Machine-learning estimates for possibly hypothetical materials (not first-principles results)

ML-r2SCAN+rVV10 with HSE06 band edges run on Ga4Sb2SnTe (I-42m, #121), Gd(Sn) (remark: further charges may be stable; 4f levels left out) finished: (0/+) charge transition level above the VBM = 0.01 eV
ML-HSE run on MgNa2O8P2Sr (P2_1/c, #14), F(O) (remark: further charges may be stable) finished: (0/+) charge transition level above the VBM = 4.74 eV
ML-HSE run on HgTe3Zn2 (Fdd2, #43), Te(Zn) (remark: further charges may be stable) finished: (0/+) charge transition level above the VBM = 0.39 eV
ML-HSE run on Cd2Cu6FeInSe12Si2 (P1, #1), Mn(Cu) (remark: further charges may be stable) finished: (0/+) charge transition level above the VBM = 1.16 eV
ML-r2SCAN+rVV10 with HSE06 band edges run on HfS2 (P6_3/mmc, #194), H(i) (remark: further charges may be stable) finished: (0/+) charge transition level above the VBM = 1.81 eV
ML-r2SCAN with HSE06 band edges run on AlMnSi (I4mm, #107), Sb(Si) (remark: further charges may be stable) finished: (0/+) charge transition level above the VBM = 1.61 eV
ML-HSE run on AmOF (R-3m), O vacancy (remark: further charges may be stable) finished: (0/+) charge transition level above the VBM = 2.53 eV
ML-HSE run on CdO (Fm-3m), C on O's site (remark: further charges may be stable) finished: (0/+) charge transition level above the VBM = 0.95 eV
ML-DD-RSH-CAM run on Ba4P2WO12 (R3m), P vacancy (remark: further charges may be stable) finished: (0/+) charge transition level above the VBM = 2.61 eV
ML-HSE run on Au2O3Rb8 (C2/m, #12), v(O) (remark: further charges may be stable) finished: (0/+) charge transition level above the VBM = 1.52 eV
ML-r2SCAN with HSE06 band edges run on HfTiO4 (P2/c), Al on Ti's site (remark: further charges may be stable) finished: (0/+) charge transition level above the VBM = 0.74 eV
ML-r2SCAN with HSE06 band edges run on N4SiSnZn2 (Pmn2_1, #31), H(i) (remark: further charges may be stable) finished: (0/+) charge transition level above the VBM = 2.51 eV